However they are worded, all statements below give machine-learned estimates of the named method's results, not calculations or measurements. Some random noise has been added.

For the first-neighbour pair formed by the W interstitial and a substitutional vanadium atom in Ge (Fd-3m) (remark: all defects neutral), the defect-defect binding energy at the estimated HSE06 level of theory is 1.9 eV.
The estimated r2SCAN functional places the work of separation after relaxation for the Pd(001)/W-ended CuAl2-type W2B(001) junction incorporating 0.89 ML of N (remark: not checked against measurements) at 1.5 J/m².
In the case of interstitial Zn where YGe meets Si(111) (remark: an idealized interface), the bulk-to-interface transfer energy (dopant energy at the best interface site minus that in the semiconductor) from estimated r2SCAN is -0.98 eV.
Question: For Sc at an interstitial site with P substituting for O as its nearest neighbour in hexagonal La2O3, what is the complex binding energy (sum of the two neutral formation energies minus that of the neutral pair) in estimated HSE06? Answer: about 3.8 eV.
The estimated HSE06 prediction for the defect-defect binding energy of Hf at a site normally held by C in the first coordination shell of a single vanadium atom replacing C in C (remark: all defects neutral) is about 2.2 eV.
The short answer is that the estimated HSE06 neutral-pair binding energy (positive when the pair is more stable than its separate neutral parts) for the first-neighbour pair formed by the Ta interstitial and an extra Sc atom between lattice sites in zinc-blende GaP is 0.70 eV.
Note that the estimated r2SCAN+rVV10 relaxed separation energy per unit area for Nb(110) on rock salt-type TiN(110) with 7.9e14 S atoms per square centimetre between them (remark: this method has passed no lab check, and failed one on pairs that react) is 1.99 J/m2.
Density functional theory with estimated r2SCAN puts the best-site segregation energy for one Al atom in an interstitial position placed at the Ti-on-Si(001) interface (remark: an idealized interface) at about -2.2 eV.
The binding energy (neutral pair relative to its separate neutral parts, positive if bound) that estimated HSE06 assigns to the V_Sr defect as a nearest neighbour of an interstitial B atom in tetragonal SrTiO3 is about 5.7 eV.
This section concerns SrTiO3 containing substitutional Na on the Ti site and interstitial B as nearest neighbours (remark: all defects neutral), whose binding energy in estimated HSE06 is 5.3 eV.
If you need the pair dissociation energy (energy needed to split the neutral pair into isolated neutral defects) for interstitial Au and Bi at a site normally held by O side by side in In2O3, estimated HSE06 gives 0.4 eV.
